# Predictions of a model fitted to DFT for materials that may not exist (not first-principles results)

When RhSb(Ta2O7)2 (space group C2/c) is calculated with ML-HSE06, the predicted bandgap is 3.1 eV.